Estimates, from a fitted model

Columns: ML-estimated Vickers hardness H_V [GPa]; ML-estimated bulk modulus B [GPa]; ML-estimated melting point [kelvin]; ML-estimated Debye θ [kelvins]
DyLiS2, 2.58, 51, 1811, 310
Nb2.4Mn0.6, 5.1, 190, 1973, 320
Pt4Gd, 3.69, 190, 2206, 240
Eu2Gd5KSi6, 3.99, 54, 1703, 260
Sc5Re2Si7, 10.0, 140, 2026, 450
Pt3Ge, 3.25, 230, 1450, 240
YMgSn2Pt2, 5.6, 120, 1629, 250
NiGdB2, 10.9, 140, 1855, 470